largely disordered LaNb deposited on a-HfO2, with 7 O/nm² at the interface was studied in ML-DFT-r2SCAN (remark: a learned potential made the glass), where its unrelaxed work of separation equals 3.34 J/m².
Within ML-DFT-r2SCAN, Zn7HgSe4S4 [P-42m, tetragonal] is found to have a bulk modulus of 68 GPa.
Pt4Cr5Al [P4/mmm] was studied in ML-DFT-r2SCAN, where its bulk modulus equals 170 GPa.
a-C20Ge31Te49 was studied in ML-DFT-r2SCAN (remark: a learned potential made the glass), where its static dielectric constant equals 22.8.
CaNaAs [P4/nmm, tetragonal] was studied in ML-r2SCAN+rVV10, where its estimated band gap equals 1.62 eV.
SnGa2MgN4 [P-421c, tetragonal] was studied in ML-DFT-r2SCAN, where its static dielectric constant equals 10.0.
Y(0001) on In2O3(110) (bixbyite structure) was studied in ML-r2SCAN+rVV10 (remark: this method failed a lab check), where its work of separation equals 3.96 J/m².
Within ML-r2SCAN+rVV10 with HSE06 band edges, Rh(001) deposited on lithium metasilicate-structured Li2SiO3(100) is found to have an electron barrier of 3.35 eV.
Within ML-r2SCAN with HSE06's shift, amorphous Si67Ca33 oxynitride with 50% N (remark: a learned potential made the glass; this method failed a lab check) is found to have an estimated Tauc gap of 5.01 eV.
Within ML-GW (G₀W₀@r2SCAN), Cs3HS2O8 [C2/m, monoclinic] is found to have an estimated band gap of 9.09 eV.
Within ML-DFT-r2SCAN, Hf2Pd [Cmcm] is found to have a plasma frequency of 3.96 eV.
Within ML-r2SCAN with hybrid band edges, a-Hf0.9Nd0.1O1.95 in contact with GaN (remark: a learned potential made the glass; this method failed a lab check; 4f levels left out) is found to have an electron barrier of 1.86 eV.
InCa2F7 [P21/c, monoclinic] (temp. 300 K) was studied in ML-DFT-r2SCAN, where its isotopically pure lattice thermal conductivity equals 1.91 W/(m K).
ScPrO3 [Pnma, orthorhombic] was studied in ML-r2SCAN+rVV10, without spin-orbit coupling, averaged at 300 K, over all directions, where its mean hole mass equals 2.41 mₑ.
LaSeF(0001)/Al5C3N(0001) was studied in ML-r2SCAN+rVV10 (remark: this method failed a lab check), where its work of separation equals 0.71 J/m².
KPtRhO4 [Imma] was studied in ML-DFT-r2SCAN, where its electronic permittivity by r2SCAN equals 5.90.